* a-Zn0.54Si0.46O1.46: ML-r2SCAN+rVV10 (remark: a learned potential made the glass) formation energy E_f -2.35 eV atom⁻¹
* amorphous La48Ba36Bi16 oxide: ML-r2SCAN+rVV10 (remark: a learned potential made the glass) formation energy E_f -2.99 eV atom⁻¹
* a-Si0.57Zr0.22Al0.21O1.895: ML-r2SCAN+rVV10 (remark: a learned potential made the glass) formation energy E_f -3.14 eV atom⁻¹
* a-Ti0.53Nb0.25La0.22O2.015: ML-r2SCAN+rVV10 (remark: a learned potential made the glass) formation energy E_f -3.33 eV atom⁻¹
* amorphous S74Ti26 oxide: ML-r2SCAN+rVV10 (remark: a learned potential made the glass) formation energy E_f -2.07 eV atom⁻¹
* a-Zr0.55K0.45OxNy (N/(N+O) = 0.32): ML-r2SCAN+rVV10 (remark: a learned potential made the glass) formation energy E_f -2.48 eV atom⁻¹
* amorphous Al73Li19Se8 oxide: ML-r2SCAN+rVV10 (remark: a learned potential made the glass) formation energy E_f -2.98 eV atom⁻¹
* amorphous Sn40W37Ag23 oxide: ML-r2SCAN+rVV10 (remark: a learned potential made the glass) formation energy E_f -1.82 eV atom⁻¹
* Fe72P17Ta11 metallic glass: ML-r²SCAN (remark: a learned potential made the glass) formation energy E_f -0.10 eV atom⁻¹
* a-H10Si76Ti6W8 (ρ = 2.153 g/cm³): ML-r2SCAN+rVV10 (remark: a learned potential made the glass) formation energy E_f 0.18 eV atom⁻¹
* a-Ta0.65Hf0.18Y0.17O2.24: ML-r2SCAN+rVV10 (remark: a learned potential made the glass) formation energy E_f -3.29 eV atom⁻¹
* a-C0.53H0.47 (ρ = 2.007 g/cm³): ML-r2SCAN+rVV10 (remark: a learned potential made the glass) formation energy E_f 0.16 eV atom⁻¹